Learned estimates of DFT results for real and hypothetical materials (not first-principles results):

When a dilute As impurity in Rh is calculated with ML-r²SCAN, the ΔH_sol (elemental solute reference) is -0.21 eV.

We ran ML-r2SCAN+rVV10 with HSE06 band edges on the cubic LaZn (110)/B1 NaI (100) contact (remark: this method failed a lab check) and found that its electron Schottky barrier is 0.89 eV.

We ran ML-r2SCAN+rVV10 on non-crystalline Te-Ga-P (31 at.% Ga and 16 at.% P, balance Te) (remark: a learned potential made the glass) and found that its ΔE_form is -0.18 eV per atom.

When a Sr_Rb center in RbCuPu2S4 (space group Cmcm, orthorhombic) (optimal growth conditions for forming the defect) is calculated with ML-r2SCAN+rVV10 with HSE06 band edges (remark: further charges may be stable), the formation energy (E_F = E_g/2) is 0.43 eV.

We ran ML-BEEF-vdW, on RPBE's structures on the LaSi2 (100) surface (space group I4_1/amd, tetragonal) and found that its ΔE_ads of O* (DFT, BEEF-vdW) is -1.70 eV.

We ran ML-r²SCAN on BaZn3Cu6NiPt4 (space group I4/m, tetragonal) and found that its plasma frequency ω_p is 3.99 eV.

When In0.0625Ga0.9375As/In0.9375Al0.0625P on InP(001) is calculated with ML-HSE06+SOC (remark: this method failed a lab check), the ΔE_v (In0.0625Ga0.9375As relative to In0.9375Al0.0625P) is 0.61 eV.

We ran ML-r²SCAN on ordered Hf0.5Ti1.5Mn (space group P4/mmm, tetragonal) and found that its plasma frequency ω_p is 3.79 eV.

We ran ML-r2SCAN+rVV10 on CoAl (110)/bixbyite-structured In2O3 (110) (remark: this method failed a lab check) and found that its interfacial cleavage energy is 2.04 J/m^2.

We ran ML-r²SCAN on a neutral V_Sc center in AuScO (space group P-1, triclinic) (at the Sc-rich extreme) and found that its formation energy E_f is 6.58 eV.

When CaIrF4 (space group I-4m2, tetragonal) is calculated with ML-HSE06, the estimated band gap is 1.80 eV.

We ran ML-r²SCAN on an amorphous SiO2/HfO2 gate stack with 75% Ce–25% Nb oxide dipole layer (remark: a learned potential made the glass; this method failed a lab check; the HfO2 is largely crystalline) and found that its ΔV_th is -0.467 V.

When the NaPaSe2S (130) surface (space group Cmcm, orthorhombic) is calculated with ML-r2SCAN+rVV10, the ionisation energy is 5.55 eV.

When Ba5Re3O15Br (space group P63cm) is calculated with ML-r²SCAN, the m_h* is 18.1 m_0.

We ran ML-r²SCAN on a-Co-Zr-Ti-W (23 at.% Zr, 16 at.% Ti and 10 at.% W, balance Co) (remark: a learned potential made the glass) and found that its volumetric mass density is 8.70 g/cc.

We ran an ML model of a dielectric-dependent hybrid+SOC on the β-(AlxGa1−x)2O3 (x = 0.125)/β-Ga2O3 heterojunction on a (001) β-Al1.25In0.25Ga0.5O3 substrate (remark: this method failed a lab check) and found that its ΔE_v (β-Al0.25Ga1.75O3 relative to β-Ga2O3) is 0.00 eV.

When monolayer WSi2N4 on Ni(111) is calculated with ML-r2SCAN+rVV10 with HSE06 band edges (remark: this method failed a lab check), the electron Schottky barrier is 0.78 eV.

When bilayer Nb2PdTe6 is calculated with ML-r2SCAN+rVV10 (remark: this method failed a lab check), the reversible work of separation per unit interface area is 0.360 J/m^2.

When Ba3Hf2ZrN6 (space group C2/m, monoclinic) is calculated with ML-r²SCAN, the low-frequency dielectric constant is 113.

When an amorphous SiO2/HfO2 gate stack with 75% Ti–25% Sr oxide dipole layer is calculated with ML-r²SCAN (remark: a learned potential made the glass; this method failed a lab check; the HfO2 is largely crystalline), the ΔV_th is -0.395 V.

When Hf8Cu5Pb2 (space group Cmmm, orthorhombic) is calculated with ML-r²SCAN, the ΔE_f is -0.12 eV per atom.

When the hexagonal Cd (10-10)/rhombohedral RbSmO2 (10-11) interface is calculated with ML-r2SCAN+rVV10 (remark: this method failed a lab check), the work of separation (WoS) is 0.61 J/m^2.

We ran ML-r2SCAN+U on Fe2MoO6 (space group C2, monoclinic) and found that its incompressibility is 30.4 GPa.

We ran ML-r2SCAN+rVV10 on Cs6Ga8Ag2Te5S11 (space group Iba2, orthorhombic) (remark: without LO-TO splitting) and found that its highest optical phonon frequency at Γ is 387 cm⁻¹.